Ni₂RuZnRh (P4/mmm, no. 123) / ML-DFT-r2SCAN / imaginary part of the interband dielectric function at 1 eV: 69
CrV₆Ir₃O₂₄ (R3, no. 146) / ML-DFT-HSE06 / estimated direct band gap: 1.02 eV
Fe₇Al (I4/mmm, no. 139) / ML-DFT-r2SCAN / wavelength at the reflectance minimum: 420 nm
WO₂Br₂ (Pmc2₁, no. 26) / ML-r²SCAN+rVV10 shifted to the HSE06 gap / estimated absorption onset energy minus bandgap: 0.421 eV
BiTlWO₆ (P3̄1c, no. 163) / ML-r²SCAN + spin-orbit coupling / spin-splitting energy ΔE (CB): 0.0 meV
C₁₂H₁₅Cl₂O₄P (C2/c, no. 15) / ML-r²SCAN+rVV10 / crystallographic density Dx: 1.55 g/cm^3
GaMg5Cu2 (Immm) / ML-DFT-r2SCAN / spectral reflectance R(λ) at 650 nm: 78.5 %
NaBaV4As4 (P4/mmm) / ML-DFT-r2SCAN / density of states at the Fermi energy: 0.444 per eV per atom
Mg₃Zn₃Pt₃Au₂ (I4/mmm, no. 139) / ML-DFT-r2SCAN / TD: 246 K
Co₂AsTe₆ (C2/m, no. 12) / ML-r²SCAN+rVV10 / ωp,max: 3.51 eV
AuNi5As4 (I4/mmm) / ML-DFT-r2SCAN / αs (opaque sample): 34.8 %
Ca₃Sn₃Ge₉PbSe₁₆ (Pm, no. 6) / ML-r²SCAN+rVV10 shifted to the HSE06 gap / limiting efficiency of a 0.5-micrometre-thick solar cell based on the direct absorption spectrum: 23.6 %
C₈H₁₆AgN₈Pt (P3, no. 143) / ML-r²SCAN+rVV10 shifted to the HSE06 gap / estimated absorption onset energy minus bandgap: 0.068 eV
Na₈Ce₄Tl₃AgBr₂₄ (P2₁/c, no. 14) / ML-r²SCAN+U+rVV10 shifted to the HSE06 gap / estimated absorption onset energy minus bandgap: 1.130 eV
Au₇Al (Fm3̄m, no. 225) / ML-r²SCAN+rVV10 / absorption cross section per unit volume of a small sphere in water from 700 to 1350 nm: 2.04 μm²/μm³
SrRhIn₃Ga (Pmma, no. 51) / ML-DFT-r2SCAN / 66 component of the elastic stiffness tensor in Voigt notation: 47.4 GPa